Surrogate-model predictions

[ML-r²SCAN+rVV10] Al(111) on TeO2(101) (paratellurite structure) (remark: this method failed a lab check: a work of adhesion's change between two substrates): interface separation energy = 2.5 J/m^2
[ML-r²SCAN+rVV10] film of PtIn₂(111) on Al(110): work of separation per unit area = 1.9 J/m^2
[ML-r²SCAN+rVV10] film of Ta₃Al₂C(110) on SiO₂(100) [I-42d] (remark: this method failed a lab check: work of separation): work of separation per unit area = 2.7 J/m^2
[ML-r²SCAN+rVV10] Fm-3m Co2MnSi(111) on I4/mmm HfH2(112): work of separation per unit area = 3.5 J/m^2
[ML-r²SCAN+rVV10] film of Cu(110) on MoP(10-11): work of separation per unit area = 3.3 J/m^2
[ML-r²SCAN+rVV10] film of PrH₂(111) on Sb(0001): work of separation per unit area = 0.7 J/m^2
[ML-r²SCAN+rVV10] film of ZrAl₃(001) on SrMoO₄(001) (remark: this method failed a lab check: work of separation): work of separation per unit area = 1.3 J/m^2
[ML-r²SCAN+rVV10] film of WB₂(0001) on cubic La(100): work of separation per unit area = 3.5 J/m^2